Estimates for ideal, clean interfaces

orthorhombic SiSe2(110) covered by tetragonal ThOSe(001)
functional: ML-predicted r²SCAN+rVV10
interface separation energy: 0.2 J m-2

SiO2(001) (α-cristobalite structure) with a Cu3Au(111) overlayer
functional: ML-predicted r²SCAN+rVV10
remark: this method failed a lab check: a work of adhesion's change between two substrates
work of interfacial separation per unit area: 1.5 J m-2

cubic PbSe(111) covered by β-Mo2N(100)
functional: ML-predicted r²SCAN+rVV10
remark: this method failed a lab check: work of separation
interface separation energy: 1 J m-2

P4/mmm FePd(001) on I41/amd YSi2(001)
functional: ML-predicted r²SCAN+rVV10
interface separation energy: 4.6 J m-2

hexagonal Ta4AlC3(0001) covered by orthorhombic Fe3C(110)
functional: ML-predicted r²SCAN+rVV10
interface separation energy: 4.6 J m-2

cubic ScN(100) covered by rhombohedral GaF3(01-12)
functional: ML-predicted r²SCAN+rVV10
interface separation energy: 0.9 J m-2

cubic SrTiO3(110) covered by monoclinic Sr2Ru3O10(10-1)
functional: ML-predicted r²SCAN+rVV10
remark: this method failed a lab check: work of separation
interface separation energy: 1.8 J m-2

rhombohedral BaSnF6(11-20) covered by cubic MgAu(110)
functional: ML-predicted r²SCAN+rVV10
remark: this method failed a lab check: work of separation
interface separation energy: 0.6 J m-2